ML estimates for known or invented materials (not simulated directly)

- ZnO (0001)A/Si$_{2}$N$_{2}$O (100) junction, coincidence cell 3: ML-r2SCAN+rVV10 with HSE06 band edges VBO (ZnO − Si$_{2}$N$_{2}$O) 0.21 eV
- P-3m1 CaO2H2(0001) on P3221 SiO2(10-10): ML-r2SCAN+rVV10 with HSE06 band edges VBO (CaO$_{2}$H$_{2}$ − SiO$_{2}$) 0.50 eV
- MgTiO$_{3}$ (0001)/SiGe (110) junction: ML-r2SCAN+rVV10 with HSE06 band edges VBO (MgTiO$_{3}$ − SiGe) -3.05 eV
- Pa-3 MgTe2(100) on P6322 BaAl2O4(0001): ML-r2SCAN+rVV10 with HSE06 band edges VBO (MgTe$_{2}$ − BaAl$_{2}$O$_{4}$) 2.78 eV
- rhombohedral Ga$_{2}$O$_{3}$ (10$\bar{1}$1)/TaON (11$\bar{1}$) junction: ML-r2SCAN+rVV10 with HSE06 band edges VBO (Ga$_{2}$O$_{3}$ − TaON) -1.64 eV
- LaInO$_{3}$ (110)/Cu$_{3}$NbS$_{4}$ (110) junction: ML-r2SCAN+rVV10 with HSE06 band edges VBO (LaInO$_{3}$ − Cu$_{3}$NbS$_{4}$) -1.45 eV
- CaTiO$_{3}$ (010)/Mg$_{2}$GeO$_{4}$ (110) junction: ML-r2SCAN+rVV10 with HSE06 band edges VBO (CaTiO$_{3}$ − Mg$_{2}$GeO$_{4}$) 0.69 eV
- P-3m1 CaMg2N2(0001) on C2/m MnPS3(001), fit 2: ML-r2SCAN+rVV10 with HSE06 band edges VBO (CaMg$_{2}$N$_{2}$ − MnPS$_{3}$) 2.05 eV
- R-3m Sr3P2O8(0001) on I-42d CuInSe2(101), fit 2: ML-r2SCAN+rVV10 with HSE06 band edges VBO (Sr$_{3}$P$_{2}$O$_{8}$ − CuInSe$_{2}$) -1.01 eV
- Pnma GeSe(001) on Pnma YAlO3(100), fit 2: ML-r2SCAN+rVV10 with HSE06 band edges VBO (GeSe − YAlO$_{3}$) 3.35 eV
- BaZnF$_{4}$ (010)/Ca$_{3}$AsN (100) junction: ML-r2SCAN+rVV10 with HSE06 band edges VBO (BaZnF$_{4}$ − Ca$_{3}$AsN) -6.24 eV
- LaInO$_{3}$ (001)/hexagonal Si$_{3}$N$_{4}$ (10$\bar{1}$0) junction: ML-r2SCAN+rVV10 with HSE06 band edges VBO (LaInO$_{3}$ − Si$_{3}$N$_{4}$) -1.51 eV